Estimates, from a fitted model

# ML-estimated Debye θ [kelvin]; ML-estimated formation enthalpy [eV/atom]; ML-estimated bulk modulus [GPa]; ML-estimated room-temperature thermal conductivity [W/(cm K)]; ML-estimated shear modulus [GPa]
PrSnPd$_{2}$: 193 -0.89 98 0.096 23.3
NdMnP$_{2}$Bi$_{2}$: 202 -0.59 56 0.0388 29.7
LaAu12 [Fm-3m]: 152 -0.18 137 0.472 25.6
Ba0.42Sn1.8Sb10.2N4 [Im-3]: 205 0.04 42.7 0.0157 22.1
YbTi$_{4}$Cd: 299 -0.10 88 0.064 42.0
NaRhSe$_{2}$: 263 -0.78 60 0.0272 30.1
Sc$_{2}$MnB$_{2}$Ir$_{5}$: 343 -0.76 256 0.106 118
Gd$_{3}$FeB$_{7}$: 545 -0.59 153 0.111 118
SrVSO$_{5}$F: 407 -2.57 70 0.0165 33.2
CrGa3: 375 -0.12 93 0.133 62
Ho$_{2}$Pt$_{12}$P$_{7}$: 221 -0.78 195 0.081 46.3
GaSiIr: 332 -0.54 181 0.099 72
LaRhRe: 164 -0.36 134 0.066 30.1
TmRu$_{2}$: 251 -0.34 185 0.141 49.5
Ti2AlC0.19N0.81: 720 -1.12 168 0.260 118
Ba18Pt3Te5: 136 -1.07 23.8 0.0115 11.6